ML estimates for known or invented materials

1. stack with a mixed oxide of gadolinium (75%) and gallium (25%) between amorphous SiO2 and amorphous HfO2: ML-DFT-r2SCAN (remark: a learned potential made the glass; this method failed a lab check; the HfO2 is largely crystalline) V_t shift -0.345 V
2. stack with a mixed oxide of neodymium (75%) and molybdenum (25%) between amorphous SiO2 and amorphous HfO2: ML-DFT-r2SCAN (remark: a learned potential made the glass; this method failed a lab check; the HfO2 is largely crystalline) V_t shift -0.445 V
3. stack with a mixed oxide of lanthanum (50%) and radium (50%) between amorphous SiO2 and amorphous HfO2: ML-DFT-r2SCAN (remark: a learned potential made the glass; this method failed a lab check; the HfO2 is largely crystalline) V_t shift -0.917 V
4. stack with a mixed oxide of yttrium (75%) and polonium (25%) between amorphous SiO2 and amorphous HfO2: ML-DFT-r2SCAN (remark: a learned potential made the glass; this method failed a lab check; the HfO2 is largely crystalline) V_t shift -0.684 V
5. stack with a mixed oxide of lutetium (75%) and sodium (25%) between amorphous SiO2 and amorphous HfO2: ML-DFT-r2SCAN (remark: a learned potential made the glass; this method failed a lab check; the HfO2 is largely crystalline) V_t shift -0.691 V
6. stack with a mixed oxide of molybdenum (50%) and neodymium (50%) between amorphous SiO2 and amorphous HfO2: ML-DFT-r2SCAN (remark: a learned potential made the glass; this method failed a lab check; the HfO2 is largely crystalline) V_t shift -0.371 V
7. amorphous SiO2/HfO2 with an oxide layer of 50% Tc and 50% Ra: ML-DFT-r2SCAN (remark: a learned potential made the glass; this method failed a lab check; the HfO2 is largely crystalline) V_t shift -0.834 V
8. stack with a mixed oxide of cerium (75%) and titanium (25%) between amorphous SiO2 and amorphous HfO2: ML-DFT-r2SCAN (remark: a learned potential made the glass; this method failed a lab check; the HfO2 is largely crystalline) V_t shift -0.449 V
9. stack with a mixed oxide of lutetium (50%) and zirconium (50%) between amorphous SiO2 and amorphous HfO2: ML-DFT-r2SCAN (remark: a learned potential made the glass; this method failed a lab check; the HfO2 is largely crystalline) V_t shift -0.143 V
10. a-SiO2/a-HfO2 interface with Gd–Sm oxide interlayer (cation ratio 50:50, total cation dose 3.6×10¹⁴ cm⁻²): ML-DFT-r2SCAN (remark: a learned potential made the glass; this method failed a lab check; the HfO2 is largely crystalline) V_t shift -0.475 V
11. a-SiO2/ytterbium oxide/a-HfO2 heterostructure: ML-DFT-r2SCAN (remark: a learned potential made the glass; this method failed a lab check; the HfO2 is largely crystalline) V_t shift -0.253 V
12. amorphous SiO2/HfO2 with an oxide layer of 75% Po and 25% Ba: ML-DFT-r2SCAN (remark: a learned potential made the glass; this method failed a lab check; the HfO2 is largely crystalline) V_t shift -1.049 V
13. stack with a mixed oxide of lead (75%) and germanium (25%) between amorphous SiO2 and amorphous HfO2: ML-DFT-r2SCAN (remark: a learned potential made the glass; this method failed a lab check; the HfO2 is largely crystalline) V_t shift -0.790 V
14. amorphous SiO2/HfO2 with an oxide layer of 50% Ge and 50% Pm: ML-DFT-r2SCAN (remark: a learned potential made the glass; this method failed a lab check; the HfO2 is largely crystalline) V_t shift -0.292 V
15. stack with a mixed oxide of beryllium (75%) and gallium (25%) between amorphous SiO2 and amorphous HfO2: ML-DFT-r2SCAN (remark: a learned potential made the glass; this method failed a lab check; the HfO2 is largely crystalline) V_t shift 0.136 V
16. stack with a mixed oxide of gadolinium (50%) and magnesium (50%) between amorphous SiO2 and amorphous HfO2: ML-DFT-r2SCAN (remark: a learned potential made the glass; this method failed a lab check; the HfO2 is largely crystalline) V_t shift -0.408 V
17. stack with a mixed oxide of lutetium (50%) and rubidium (50%) between amorphous SiO2 and amorphous HfO2: ML-DFT-r2SCAN (remark: a learned potential made the glass; this method failed a lab check; the HfO2 is largely crystalline) V_t shift -1.133 V
18. amorphous SiO2/HfO2 with an oxide layer of 75% Sn and 25% Dy: ML-DFT-r2SCAN (remark: a learned potential made the glass; this method failed a lab check; the HfO2 is largely crystalline) V_t shift -0.101 V
19. stack with a mixed oxide of radium (50%) and thorium (50%) between amorphous SiO2 and amorphous HfO2: ML-DFT-r2SCAN (remark: a learned potential made the glass; this method failed a lab check; the HfO2 is largely crystalline) V_t shift -0.789 V
20. stack with a mixed oxide of germanium (50%) and ytterbium (50%) between amorphous SiO2 and amorphous HfO2: ML-DFT-r2SCAN (remark: a learned potential made the glass; this method failed a lab check; the HfO2 is largely crystalline) V_t shift -0.124 V
21. stack with a mixed oxide of praseodymium (50%) and yttrium (50%) between amorphous SiO2 and amorphous HfO2: ML-DFT-r2SCAN (remark: a learned potential made the glass; this method failed a lab check; the HfO2 is largely crystalline) V_t shift -0.525 V
22. amorphous SiO2/HfO2 with an oxide layer of 75% Gd and 25% Si: ML-DFT-r2SCAN (remark: a learned potential made the glass; this method failed a lab check; the HfO2 is largely crystalline) V_t shift -0.362 V
23. SiO2/HfO2 (amorphous, dipole layer: Sn oxide, cation dose: 10.9×10¹⁴/cm²): ML-DFT-r2SCAN (remark: a learned potential made the glass; this method failed a lab check; the HfO2 is largely crystalline) V_t shift -0.016 V